Machine-learning estimates, not calculations

Crystal & Functional & Remark & Work of separation W_sep [J/m2] \\
\hline
Ta2C (0001) (P-3m1)/V3Si (110) (Pm-3n) junction & ML-predicted r2SCAN+rVV10 & - & 5 \\
Sr-terminated SrHfO3 (101) (orthorhombic perovskite type)–Pb (001) interface & ML-predicted r2SCAN+rVV10 & this method failed a lab check: a work of adhesion's change between two substrates & 0.7 \\
WSi2 (101) (molybdenum disilicide type)–K (110) interface & ML-predicted r2SCAN+rVV10 & this method has passed no lab check, and failed one on pairs that react & 1.3 \\
ScPt (110) (Pm-3m)/In (110) (I4/mmm) junction & ML-predicted r2SCAN+rVV10 & - & 1.7 \\
TbMg (100) (Pm-3m)/Cu2ZnGeS4 (110) (I-42m) junction & ML-predicted r2SCAN+rVV10 & this method failed a lab check: work of separation & 3.3 \\
PdCu3 (100) (Pm-3m)/La3TaO7 (001) (Cmcm) junction & ML-predicted r2SCAN+rVV10 & this method failed a lab check: work of separation & 1.1 \\
Fm-3m KF(100) on R-3m RbNdS2(10-14) & ML-predicted r2SCAN+rVV10 & - & 0.4 \\
LaMg2 (111) (Fd-3m)/Si2N2O (100) (Cmc2_1) junction & ML-predicted r2SCAN+rVV10 & this method failed a lab check: work of separation & 3.7 \\
Mo2B (101) (I4/mcm)/SnWO4 (010) (Pnna) junction & ML-predicted r2SCAN+rVV10 & this method failed a lab check: work of separation & 1.8 \\
C (111) (diamond structure)–Cu3Au (111) interface & ML-predicted r2SCAN+rVV10 & this method failed its lab check & 1.3 \\
ZrRu (110) (Pm-3m)/VP (10-10) (P6_3/mmc) junction & ML-predicted r2SCAN+rVV10 & - & 3.5 \\
Pnma NiSi(111) on P42/mnm MnF2(101) & ML-predicted r2SCAN+rVV10 & this method failed a lab check: work of separation & 0.9 \\
InBi (001) (P4/nmm)/BaO2 (001) (I4/mmm) junction & ML-predicted r2SCAN+rVV10 & this method failed a lab check: work of separation & 0.4 \\
CoPt (100) (P4/mmm)/Al2O3 (100) (C2/m) junction & ML-predicted r2SCAN+rVV10 & this method failed a lab check: work of separation & 0.8 \\
TaB (111) (CrB type)–K (110) interface & ML-predicted r2SCAN+rVV10 & this method has passed no lab check, and failed one on pairs that react & 1.1 \\
Pt-terminated PtCoO2 (0001) (delafossite type)–Cu (111) interface & ML-predicted r2SCAN+rVV10 & this method has passed no lab check, and failed one on pairs that react & 4.9 \\